# Machine-learning estimates for known or invented materials (not calculations)

Calculations on tetragonal Al4Ga2Te9 (P4/m) with ML-r2SCAN+SOC yield a VB spin splitting of 0.00 meV.
With ML-r2SCAN+SOC, we obtain for rhombohedral FrClO3 (R3m) a VB spin splitting of 0.98 meV.
Calculations on triclinic C20H12MnN8Pt (P-1) with ML-r2SCAN+SOC yield a VB spin splitting of 0.00 meV.
With ML-r2SCAN+SOC, we obtain for monoclinic Hg2LaSbO6 (P2_1/c) a VB spin splitting of 0.00 meV.
With ML-r2SCAN+SOC, we obtain for Sr2TeS (P63/mmc) a VB spin splitting of 0.00 meV.
With ML-r2SCAN+SOC, we obtain for Rb3GeH4I3 (P21) a VB spin splitting of 5.95 meV.
With ML-r2SCAN+SOC, we obtain for rhombohedral rubidium hexafluorophosphate (RbPF6) (R-3) a VB spin splitting of 0.00 meV.
With ML-r2SCAN+SOC, we obtain for trigonal FrBiNiCl6 (P312) a VB spin splitting of 31.05 meV.
Calculations on Na2Ge3O7 (C2/c) with ML-r2SCAN+SOC yield a VB spin splitting of 0.00 meV.
Calculations on LaCrH6O6 (P63/m) with ML-r2SCAN+SOC yield a VB spin splitting of 0.00 meV.
With ML-r2SCAN+SOC, we obtain for Fr2Ga2Ir2O7 (P-3m1) a VB spin splitting of 0.00 meV.
With ML-r2SCAN+SOC, we obtain for triclinic LaAg(MoO4)2 (P-1) a VB spin splitting of 0.00 meV.
Calculations on SrCaTi2O6 (P1) with ML-r2SCAN+SOC yield a VB spin splitting of 0.04 meV.
Calculations on monoclinic thallium(III) chloride (TlCl3) (C2/m) with ML-r2SCAN+SOC yield a VB spin splitting of 0.00 meV.
With ML-r2SCAN+SOC, we obtain for Ca3NCl3 (P21/m) a VB spin splitting of 0.00 meV.
With ML-r2SCAN+SOC, we obtain for H16Ru11S11F8 (P3m1) a VB spin splitting of 8.38 meV.
With ML-r2SCAN+SOC, we obtain for triclinic Sb2Te6AsP (P-1) a VB spin splitting of 0.00 meV.
Calculations on triclinic N14H16 (P-1) with ML-r2SCAN+SOC yield a VB spin splitting of 0.00 meV.
Calculations on triclinic Ga3Br3Cl2F (P1) with ML-r2SCAN+SOC yield a VB spin splitting of 7.60 meV.
With ML-r2SCAN+SOC, we obtain for triclinic C12Na13F3Rb2O5 (P1) a VB spin splitting of 0.01 meV.
Calculations on monoclinic Ba2MgSnS4 (P2/m) with ML-r2SCAN+SOC yield a VB spin splitting of 0.00 meV.
Calculations on orthorhombic BaSr2CaSnSeS4 (Pmn2_1) with ML-r2SCAN+SOC yield a VB spin splitting of 0.03 meV.
Calculations on monoclinic Ca3La4SnTe12Au4 (P2/m) with ML-r2SCAN+SOC yield a VB spin splitting of 0.00 meV.
With ML-r2SCAN+SOC, we obtain for triclinic Rb4SrTc2N4F23 (P1) a VB spin splitting of 0.09 meV.